Q: What does ML-HSE06 + spin-orbit coupling give for the GaAsSb (Sb fraction 0.4375)/Al₀.₂₅Ga₀.₇₅P₀.₁₈₇₅Sb₀.₈₁₂₅ heterojunction, coherently strained to (001)-oriented In₀.₇₅Al₀.₂₅As (remark: this method failed a lab check)?
A: The valence band step from the second layer to the first layer is 0.00 eV.

Q: What does ML-r2SCAN+U give for Ag₄MoO₅ (silver molybdenum oxide) (I4̄)?
A: The B_0 is 40.2 GPa.

Task: estimate the ML-r2SCAN meta-GGA result for Al alloyed with Cl (T = 700 K).
Answer: segregation free energy at grain boundaries (ΔF_seg) -1.40 eV

Task: estimate the ML-r2SCAN meta-GGA result for a (0001)-oriented NCuAl surface (P6̄2m).
Answer: γ_surf 1.37 J/m^2

Task: estimate the ML-r2SCAN meta-GGA result for amorphous Si46C37B17 at 2.856 g/cm³ (remark: a learned potential made the glass).
Answer: low-frequency dielectric constant 15.8

Task: estimate the ML-r2SCAN meta-GGA result for amorphous Hf25Se35Sc40 (remark: a learned potential made the glass).
Answer: low-frequency dielectric constant 17.3

Task: estimate the ML-r2SCAN+rVV10 with HSE06 band edges result for the Nb₂AlC(0001)/hexagonal BN(0001) contact (remark: this method failed a lab check).
Answer: electron Schottky barrier 2.15 eV

Q: What does ML-HSE06 + spin-orbit coupling give for the In₀.₂₅Ga₀.₇₅As₀.₁₈₇₅Sb₀.₈₁₂₅/InAsSb (Sb fraction 0.25) heterojunction, coherently strained to (110)-oriented GaSb (remark: this method failed a lab check)?
A: The valence band step from the second layer to the first layer is 0.25 eV.

Q: What does ML-r2SCAN+rVV10 with HSE06 band edges give for CaBr₂(010) on TiS₂(0001)?
A: The valence band step from the substrate to the film is -1.51 eV.

Task: estimate the ML-r2SCAN, without spin-orbit coupling, over all directions result for MgGeN2 (Pna21).
Answer: electron effective mass 0.268 m_e

Task: estimate the ML-r2SCAN meta-GGA result for Rh alloyed with Sb (T = 550 K).
Answer: segregation free energy at grain boundaries (ΔF_seg) -0.68 eV

Task: estimate the ML-r2SCAN meta-GGA result for a (110)-oriented intermetallic Mg₂Pd₉Sn surface (P4/mmm).
Answer: WF 4.49 eV

Task: estimate the ML-r2SCAN+rVV10 result for Ag₁₂Zn₁₂SbIn₁₁Se₃₆ (Cm).
Answer: modulus of elasticity in shear 16.0 GPa

Q: What does ML-HSE06 hybrid DFT give for the (100) surface of CdS (F-43m) (from the bulk band edges)?
A: The valence band maximum below the vacuum level is 6.18 eV.

Q: What does ML-r2SCAN meta-GGA give for Ca₂ZrO₄ (calcium zirconium oxide) (Imma)?
A: The high-frequency relative permittivity is 3.56.

Q: What does ML-r2SCAN meta-GGA give for Ba₂ZnGe₂ (barium zinc germanide) (C2/m)?
A: The modulus of elasticity in shear is 25.4 GPa.

Q: What does ML-r2SCAN meta-GGA give for Y₈NiSn₃As₄Ir₄ (Pmn2₁)?
A: The plasma frequency is 2.27 eV.

Q: What does an ML model of a dielectric-dependent hybrid + spin-orbit coupling give for β-Al1.25In0.25Ga0.5O3/β-Al1.5Ga0.5O3 on β-Ga2O3(010) (remark: this method failed a lab check)?
A: The conduction band step from the first layer to the second layer is 0.72 eV.

Task: estimate the ML-r2SCAN meta-GGA result for the (10-11) surface of Ru3Te4 (R-3).
Answer: r²SCAN adsorption energy of H -0.11 eV

Q: What does ML-r2SCAN+rVV10 give for amorphous hafnium zirconium lanthanum oxide (Zr/(Hf+Zr+La) = 0.26, La/(Hf+Zr+La) = 0.16) (remark: a learned potential made the glass)?
A: The formation energy is -3.74 eV/atom.

Q: What does ML-r2SCAN+rVV10 give for 1L MoTe₂ on a Sb(0001) electrode?
A: The unrelaxed separation energy per unit area is 0.27 J/m^2.

Task: estimate the ML-r2SCAN meta-GGA result for an isolated Te solute atom in tungsten (W) (Pm3̄n).
Answer: impurity solution energy relative to its pure element 3.04 eV

Q: What does ML-r2SCAN meta-GGA give for a (001)-oriented surface of GaAg₉Si₂ (gallium silver silicide) (I4₁/amd)?
A: The γ_surf is 0.83 J/m^2.

Task: estimate the ML model of a dielectric-dependent hybrid + spin-orbit coupling result for LaGa0.5Lu0.5O3/Ba0.5Sr0.5GeO3 on SrTiO3(001) (remark: this method failed a lab check).
Answer: conduction band step from the first layer to the second layer -4.04 eV

Task: estimate the ML-HSE06 + spin-orbit coupling result for the HgCdTe (Hg fraction 0.6875)/HgCdTe (Hg fraction 0.4375) heterojunction, coherently strained to (001)-oriented CdTe (remark: this method failed a lab check).
Answer: valence band step from the second layer to the first layer 0.11 eV

Task: estimate the ML-r2SCAN with HSE06 band edges result for F on the O site (F_O) in calcium metagermanate (CaGeO₃) (P1̄) (at the allowed chemical potentials that minimize its formation energy) (remark: further charges may be stable).
Answer: defect formation enthalpy with the Fermi energy at midgap 0.52 eV

Task: estimate the ML-r2SCAN meta-GGA result for amorphous Sr41Si26Al21Ti12 oxynitride with 17% N (remark: a learned potential made the glass).
Answer: formation energy -2.85 eV/atom

Q: What does ML-r2SCAN+rVV10 give for amorphous strontium boron oxide (B/(Sr+B) = 0.47) (remark: a learned potential made the glass)?
A: The formation energy is -3.00 eV/atom.

Task: estimate the ML-r2SCAN with HSE06 band edges result for GaP(001) covered by MoNi₄ (remark: this method failed a lab check).
Answer: electron Schottky barrier 1.28 eV

Task: estimate the ML-r2SCAN+rVV10 result for a-Y–Te–Se (35 at.% Y, 18 at.% Te and 47 at.% Se) (remark: a learned potential made the glass).
Answer: mass density 5.26 g/cm3

Q: What does ML-r2SCAN with HSE06 band edges give for GaN(0001̄) covered by Au₃In (remark: this method failed a lab check)?
A: The electron Schottky barrier is 1.98 eV.

Q: What does ML-r2SCAN+rVV10 give for Ir₂Pd₃₃Se₈ (iridium palladium selenide) (P6̄2m)?
A: The estimated bandgap is 0.00 eV.